Learned estimates of DFT results for possibly hypothetical materials (not calculations)

| Compound | Space group | System | Method | E_mig [eV] |
|---|---|---|---|---|
| ScAl3 | I4/mmm | Sc migration by the interstitial mechanism, path: the easiest | ML-r2SCAN+rVV10 on a learned potential's paths | 0.79 |